BeGeAs2 [I-42d] by ML-r2SCAN+rVV10, without spin-orbit coupling, averaged at 300 K, over all directions -> avg. m_h* 0.33 mₑ
KZn4AsP2 [R-3m] by ML-r2SCAN+rVV10 -> effective mass of a hole (m*_h) 0.50 mₑ
SrLa2Mo3O13 [Cc] by ML-r2SCAN meta-GGA -> effective mass of a hole (m*_h) 8.6 mₑ
Mg2V2O7 [C2/c] by ML-r2SCAN meta-GGA -> effective mass of a hole (m*_h) 5.8 mₑ
Na3Be6GaP6 [P2] by an ML model of a calculation of effective masses (r2SCAN on HSE06's structure, without spin-orbit coupling) -> avg. m_h* 0.55 mₑ
BaSrCaSeO6 [P-1] by ML-r2SCAN meta-GGA -> effective mass of a hole (m*_h) 4.3 mₑ
Sc3Bi2RhF18 [P-1] by ML-r2SCAN meta-GGA -> effective mass of a hole (m*_h) 21.6 mₑ
CsK2MgF5 [Immm] by ML-r2SCAN+rVV10 -> effective mass of a hole (m*_h) 8.0 mₑ
K5YO6 [P312] by ML-r2SCAN meta-GGA -> effective mass of a hole (m*_h) 8.6 mₑ
Ba2P7I [P2_1/m] by ML-r2SCAN+rVV10 -> effective mass of a hole (m*_h) 1.22 mₑ
C12H6F6N2O [C2/c] by ML-r2SCAN+rVV10 -> effective mass of a hole (m*_h) 8.4 mₑ
SrMnSeO6 [P-31c] by ML-r2SCAN+U -> effective mass of a hole (m*_h) 9.8 mₑ
Hg2Ta2O7 pyrochlore by ML-r2SCAN meta-GGA -> effective mass of a hole (m*_h) 2.32 mₑ
LiCu2SbS4 [I-42m] by ML-HSE06 + spin-orbit coupling -> effective mass of a hole (m*_h) 0.88 mₑ
GaSi4Sb5 [R3m] by ML-r2SCAN+rVV10 -> effective mass of a hole (m*_h) 0.318 mₑ
Na2LiCrBr6 [R3] by ML-r2SCAN+U+rVV10 -> effective mass of a hole (m*_h) 4.6 mₑ
Ba6Ca6Mg(SiO3)13 [R3] by ML-r2SCAN meta-GGA -> effective mass of a hole (m*_h) 15.1 mₑ
BaSrCl4 [C2] by ML-r2SCAN+rVV10 -> effective mass of a hole (m*_h) 2.74 mₑ
PrOF [P2_1] by ML-r2SCAN+rVV10 -> effective mass of a hole (m*_h) 2.89 mₑ
AlGa9N10 [P2/m] by ML-r2SCAN, averaged at 300 K, over all directions -> avg. m_h* 1.48 mₑ
Cs4In3CuTe4P2Au [P-1] by ML-r2SCAN+rVV10 -> effective mass of a hole (m*_h) 2.61 mₑ
CsAg2InS3 [I-42m] by ML-r2SCAN+rVV10 -> effective mass of a hole (m*_h) 0.86 mₑ
Te12H10PbN2O6 [Cc] by ML-r2SCAN+rVV10 -> effective mass of a hole (m*_h) 1.29 mₑ
SrLaMgNbO6 [P1] by ML-r2SCAN meta-GGA -> effective mass of a hole (m*_h) 3.9 mₑ